Hg₀.₃₁₂₅Cd₀.₆₈₇₅S₀.₁₂₅Te₀.₈₇₅/AlSb heterojunction grown on InP(001) by ML-HSE06+SOC (remark: this method failed a lab check) → CBO (second layer − the first layer) 0.7 eV
InₓGa₁₋ₓN (x = 0.1875)/In₀.₁₂₅Al₀.₁₂₅Ga₀.₇₅N heterojunction grown on GaN(101̄0) by ML-HSE06+SOC (remark: this method failed a lab check) → CBO (second layer − the first layer) 0.3 eV
InₓGa₁₋ₓSb (x = 0.1875)/AlₓGa₁₋ₓSb (x = 0.1875) heterojunction grown on GaSb(001) by ML-HSE06+SOC (remark: this method failed a lab check) → CBO (second layer − the first layer) 0.2 eV
InₓGa₁₋ₓAs (x = 0.3125)/Si₁₋ₓGeₓ (x = 0.03125) heterojunction grown on GaAs(110) by ML-HSE06+SOC (remark: this method failed a lab check) → CBO (second layer − the first layer) -0.2 eV
In₀.₁₈₇₅Ga₀.₈₁₂₅As₀.₇₅Sb₀.₂₅/In₀.₀₆₂₅Al₀.₃₁₂₅Ga₀.₆₂₅As heterojunction grown on GaAs(001) by ML-HSE06+SOC (remark: this method failed a lab check) → CBO (second layer − the first layer) 0.3 eV
InₓAl₁₋ₓSb (x = 0.25)/AlₓGa₁₋ₓSb (x = 0.125) heterojunction grown on In₀.₈₇₅Al₀.₁₂₅As(001) by ML-HSE06+SOC (remark: this method failed a lab check) → CBO (second layer − the first layer) -0.2 eV
AlAs0.0625Sb0.9375/InAs0.25P0.75 on GaSb(001) by ML-HSE06+SOC (remark: this method failed a lab check) → CBO (second layer − the first layer) -1.1 eV
In₀.₈₁₂₅Al₀.₁₈₇₅As₀.₃₇₅P₀.₆₂₅/AlₓGa₁₋ₓSb (x = 0.75) heterojunction grown on InAs₀.₅₆₂₅P₀.₄₃₇₅(001) by ML-HSE06+SOC (remark: this method failed a lab check) → CBO (second layer − the first layer) 0.7 eV
Al₀.₆₂₅Ga₀.₃₇₅As₀.₈₇₅Sb₀.₁₂₅/InₓAl₁₋ₓP (x = 0.125) heterojunction grown on InAs(001) by ML-HSE06+SOC (remark: this method failed a lab check) → CBO (second layer − the first layer) -0.3 eV
Si₁₋ₓGeₓ (x = 0.25)/Si₁₋ₓGeₓ (x = 0.5) heterojunction grown on Si₀.₇₅Ge₀.₂₅(001) by ML-HSE06+SOC (remark: this method failed a lab check) → CBO (second layer − the first layer) 0.1 eV
Mg0.125Zn0.875O/Mg0.0625Cd0.0625Zn0.875O on Cd0.125Zn0.875O(0001) by ML-HSE06+SOC (remark: this method failed a lab check) → CBO (second layer − the first layer) -0.2 eV
In₀.₁₈₇₅Ga₀.₈₁₂₅As₀.₅P₀.₅/Al₀.₆₂₅Ga₀.₃₇₅As₀.₄₃₇₅Sb₀.₅₆₂₅ heterojunction grown on InP(001) by ML-HSE06+SOC (remark: this method failed a lab check) → CBO (second layer − the first layer) 0.7 eV
InAs₁₋ₓSbₓ (x = 0.25)/In₀.₁₈₇₅Al₀.₃₁₂₅Ga₀.₅As heterojunction grown on GaSb(001) by ML-HSE06+SOC (remark: this method failed a lab check) → CBO (second layer − the first layer) 0.4 eV
Al₀.₄₃₇₅Ga₀.₅₆₂₅P₀.₃₁₂₅Sb₀.₆₈₇₅/InₓAl₁₋ₓP (x = 0.5) heterojunction grown on InP(001) by ML-HSE06+SOC (remark: this method failed a lab check) → CBO (second layer − the first layer) -0.3 eV
In0.6875Al0.125Ga0.1875As/AlAs on Ge(110) by ML-HSE06+SOC (remark: this method failed a lab check) → CBO (second layer − the first layer) 0.4 eV
InₓGa₁₋ₓAs (x = 0.375)/GaAs heterojunction grown on In₀.₃₇₅Al₀.₆₂₅As(001) by ML-HSE06+SOC (remark: this method failed a lab check) → CBO (second layer − the first layer) 0.2 eV